formula; theory; remark; material density [g/cm3]
amorphous Sn70Ga21Si9 oxide; ML-r2SCAN+rVV10; a learned potential made the glass; 5.99
amorphous W0.81Zr0.1B0.09O0.66N1.403; ML-r2SCAN+rVV10; a learned potential made the glass; 8.20
amorphous Al58Ca42 oxynitride with 13% N; ML-r2SCAN+rVV10; a learned potential made the glass; 2.97
amorphous (Y2O3)0.527(K2O)0.259(SiO2)0.214; ML-r2SCAN+rVV10; a learned potential made the glass; 4.20
amorphous (HfO2)0.577(Nb2O5)0.227(ZrO2)0.196; ML-r2SCAN+rVV10; a learned potential made the glass; 6.83
amorphous (SnO2)0.58(GeO2)0.22(ZnO)0.2; ML-r2SCAN+rVV10; a learned potential made the glass; 5.97
amorphous (Al2O3)0.754(BaO)0.246; ML-r2SCAN+rVV10; a learned potential made the glass; 3.51
amorphous (SiO2)0.51(TiO2)0.49; ML-r2SCAN+rVV10; a learned potential made the glass; 2.85
amorphous W41B41Ir9Mo9; ML-r2SCAN; a learned potential made the glass; 14.97
amorphous (SiO2)0.703(Na2O)0.099(SrO)0.198; ML-r2SCAN+rVV10; a learned potential made the glass; 2.80
amorphous Co86Si14 (at.%); ML-r2SCAN; a learned potential made the glass; 8.28
amorphous (BaO)0.837(Ta2O5)0.163; ML-r2SCAN+rVV10; a learned potential made the glass; 6.12
amorphous Se52S48 (at.%); ML-r2SCAN+rVV10; a learned potential made the glass; 3.18
amorphous Mo77Zr12La6Sr5 oxide; ML-r2SCAN+rVV10; a learned potential made the glass; 4.87
amorphous Hf91Sr9 oxide; ML-r2SCAN+rVV10; a learned potential made the glass; 9.00
amorphous GeO0.839N0.774; ML-r2SCAN+rVV10; a learned potential made the glass; 4.50
amorphous Mn13Ge3La53Se31; ML-r2SCAN+rVV10; a learned potential made the glass; 6.08
amorphous (HfO2)0.52(TiO2)0.35(BaO)0.13; ML-r2SCAN+rVV10; a learned potential made the glass; 6.94
amorphous Ge17Se57S26 (at.%); ML-r2SCAN+rVV10; a learned potential made the glass; 3.63
amorphous (TiO2)0.667(Nb2O5)0.333; ML-r2SCAN+rVV10; a learned potential made the glass; 4.22
amorphous Ga31P30Te22S17 (at.%); ML-r2SCAN+rVV10; a learned potential made the glass; 4.24
amorphous Sn6Ge27Se67 (at.%); ML-r2SCAN+rVV10; a learned potential made the glass; 4.30
amorphous Ca83Cu5Si12 (at.%); ML-r2SCAN; a learned potential made the glass; 2.05
amorphous Si0.52Ge0.41B0.07O1.087N0.585; ML-r2SCAN+rVV10; a learned potential made the glass; 3.27